Values estimated by a neural network for known or invented materials (not simulated directly).

ML-r²SCAN run on Ca2HfS4 in No. 65, T = 300 K finished: median speed (heat carriers) = 2.62 km/s
ML-r2SCAN+U run on Ba2CoSbO6 in No. 139, T = 300 K finished: median speed (heat carriers) = 3.04 km/s
ML-r2SCAN+U run on Al3Fe2W3S3NO24 in No. 1, T = 300 K finished: median speed (heat carriers) = 2.68 km/s
ML-r²SCAN run on Sr3As2S6 in C2/c, at 300 K finished: median speed (heat carriers) = 2.09 km/s
ML-r²SCAN run on BiSb24As7S48 in Cm, at 300 K finished: median speed (heat carriers) = 1.68 km/s
ML-r2SCAN+rVV10 run on Cs4Ga3BTe8 in No. 9, T = 300 K finished: median speed (heat carriers) = 1.101 km/s
ML-r²SCAN run on Ba3AlP3 in No. 62, T = 300 K finished: median speed (heat carriers) = 1.98 km/s
ML-r²SCAN run on Sr3Cd2SiAg2S8 in No. 8, T = 300 K finished: median speed (heat carriers) = 1.85 km/s